Machine-learning estimates, not calculations

[ML-estimated r2SCAN+rVV10] F-43m GaAs(110)/F-43m ZnS(110) stack: work of separation (WoS) = 1.4 J/m2
[ML-estimated r2SCAN+rVV10] Rh(111) on TaN(110) (rock salt structure) (remark: this method has passed no lab check, and failed one on pairs that react): interfacial cleavage energy = 4.53 J/m2
[ML-estimated r2SCAN+rVV10] P6_3/mmc MnAs(10-10)/Pm-3m ScRh3(111) stack: work of separation (WoS) = 2.78 J/m2
[ML-estimated r2SCAN+rVV10] Pm-3m TmAu(100)/P6_3/mmc AlTi4N3(0001) stack: work of separation (WoS) = 3.7 J/m2
[ML-estimated r2SCAN+rVV10] Pm-3n Nb3Te(110) on P21/m PbTi3O7(100) (remark: this method failed a lab check: work of separation): work of separation (WoS) = 2.3 J/m2
[ML-estimated r2SCAN+rVV10] Fd-3m LaRu2(110)/I4/mcm Ir3Si(001) stack: work of separation (WoS) = 4.68 J/m2
[ML-estimated r2SCAN+rVV10] Fm-3m NdTe(100)/I4/mmm Cs2HgO2(001) stack (remark: this method failed a lab check: work of separation): work of separation (WoS) = 0.52 J/m2
[ML-estimated r2SCAN+rVV10] P6/mmm TaB2(10-11) on Pnma YAlO3(001) (remark: this method failed a lab check: work of separation): work of separation (WoS) = 1.58 J/m2
[ML-estimated r2SCAN+rVV10] I4/mmm MoSi2(001)/Ibam Ba2ZnBi2(010) stack (remark: this method failed a lab check: work of separation): work of separation (WoS) = 1.15 J/m2
[ML-estimated r2SCAN+rVV10] Pm-3m Cu3Au(100)/Pm-3m BaSnO3(100) stack (remark: this method failed a lab check: work of separation): work of separation (WoS) = 1.92 J/m2
[ML-estimated r2SCAN+rVV10] P6_3mc InN(10-10)/C2/c Y2SiO5(11-1) stack: work of separation (WoS) = 1.14 J/m2
[ML-estimated r2SCAN+rVV10] P4/mmm CuAu(110)/Pm-3m TiRe(110) stack: work of separation (WoS) = 4.26 J/m2
[ML-estimated r2SCAN+rVV10] F-43m GaAs(110)/P6_3/mmc K3P(10-10) stack: work of separation (WoS) = 0.49 J/m2
[ML-estimated r2SCAN+rVV10] Ba(110) on NaCl(001) (rock salt structure) (remark: this method failed a lab check: a work of adhesion's change between two substrates): interfacial cleavage energy = 0.27 J/m2
[ML-estimated r2SCAN+rVV10] P4/mbm V3B2(100)/F-43m ZnTe(110) stack (remark: this method failed a lab check: work of separation): work of separation (WoS) = 1.99 J/m2
[ML-estimated r2SCAN+rVV10] R-3m CaCN2(01-12)/Pm-3m LaAlO3(110) stack: work of separation (WoS) = 1.51 J/m2
[ML-estimated r2SCAN+rVV10] Pm-3m LiTl(100)/P-4m2 CdZnTe2(100) [zincblende (110)] stack (remark: this method failed a lab check: work of separation): work of separation (WoS) = 0.86 J/m2
[ML-estimated r2SCAN+rVV10] Fd-3m CoCr2O4(100) on Cmcm Sr3Sn2O7(100): work of separation (WoS) = 1.67 J/m2
[ML-estimated r2SCAN+rVV10] Fm-3m NdTe(100)/Fm-3m SrSe(100) stack (remark: this method failed a lab check: work of separation): work of separation (WoS) = 0.89 J/m2
[ML-estimated r2SCAN+rVV10] Fm-3m Co2FeAl(111)/Pnma SrGd2O4(001) stack (remark: this method failed a lab check: work of separation): work of separation (WoS) = 1.51 J/m2
[ML-estimated r2SCAN+rVV10] P6_3/mmc ZrNi3(0001)/C2/m Y2Si2O7(010) stack (remark: this method failed a lab check: work of separation): work of separation (WoS) = 1.45 J/m2
[ML-estimated r2SCAN+rVV10] P63/mmc Ti2GaC(0001) on P-3m1 Mg3Sb2(10-11) (remark: this method failed a lab check: work of separation): work of separation (WoS) = 2.51 J/m2
[ML-estimated r2SCAN+rVV10] P4_2/n Hf3Ge(100)/Im-3m Li(100) stack: work of separation (WoS) = 1.9 J/m2
[ML-estimated r2SCAN+rVV10] Pm-3m Ti3AlN(100)/F-43m InSb(100) stack (remark: this method failed a lab check: work of separation): work of separation (WoS) = 1.75 J/m2